ML estimates (not calculations).

Within ML-r²SCAN, Ti3Hf (Pmm2) is found to have a stiffness coefficient c11 of 186 GPa.
Within ML-r²SCAN, Zn10Nb5Zr3Sr2 (P2_1) is found to have a stiffness coefficient c11 of 165 GPa.
RuLaP (I4mm) was studied in ML-r²SCAN, where its stiffness coefficient c11 equals 192 GPa.
HfCr2 (I-42d) was studied in ML-r²SCAN, where its stiffness coefficient c11 equals 156 GPa.
Within ML-r2SCAN+rVV10, InYS2 (R3m) is found to have a stiffness coefficient c11 of 82 GPa.
Within ML-r2SCAN+U, VMnF4 (Cmmm) is found to have a stiffness coefficient c11 of 195 GPa.
Within ML-r²SCAN, Si12Ni8Pt3Rh4 (I4/mmm) is found to have a stiffness coefficient c11 of 317 GPa.
Within ML-r²SCAN, Cu2Si2Cl3F9 (P-1) is found to have a stiffness coefficient c11 of 46 GPa.
Ba2Sc8Nb3Si3Ir (P4mm) was studied in ML-r²SCAN, where its stiffness coefficient c11 equals 124 GPa.
Within ML-r²SCAN, ScRuP (Pnma) is found to have a stiffness coefficient c11 of 294 GPa.
W8Pd24Sn7Zn (Cmcm) was studied in ML-r²SCAN, where its stiffness coefficient c11 equals 261 GPa.
ZnIrRhIn (F-43m) was studied in ML-r²SCAN, where its stiffness coefficient c11 equals 281 GPa.
Within ML-r2SCAN+rVV10, Rb4ZnTe5 (C2/c) is found to have a stiffness coefficient c11 of 27 GPa.
Within ML-r²SCAN, Zr4ZnC2Bi (P-6m2) is found to have a stiffness coefficient c11 of 227 GPa.
Ag3HfS4 (P-43m) was studied in ML-r2SCAN+rVV10, where its stiffness coefficient c11 equals 45 GPa.
PrZn2Ga2 (I4/mmm) was studied in ML-r²SCAN, where its stiffness coefficient c11 equals 154 GPa.
Within ML-r²SCAN, Ni2Yb (Fd-3m) is found to have a stiffness coefficient c11 of 175 GPa.
Within ML-r2SCAN+U, ZrTaV2O8 (Cmmm) is found to have a stiffness coefficient c11 of 493 GPa.
AgBSe2 (C2) was studied in ML-r²SCAN, where its stiffness coefficient c11 equals 63 GPa.
Ag2Zn2Al2YLa3 (P4/mmm) was studied in ML-r²SCAN, where its stiffness coefficient c11 equals 86 GPa.
Within ML-r2SCAN+rVV10, Mn3Al4 (C2/m) is found to have a stiffness coefficient c11 of 188 GPa.
TlSnF3 (P-1) was studied in ML-r²SCAN, where its stiffness coefficient c11 equals 33 GPa.
Within ML-r²SCAN, Ti3Sb2 (Ibam) is found to have a stiffness coefficient c11 of 170 GPa.
Within ML-r²SCAN, Sn2Ba7GeB6O22 (P2_1/m) is found to have a stiffness coefficient c11 of 139 GPa.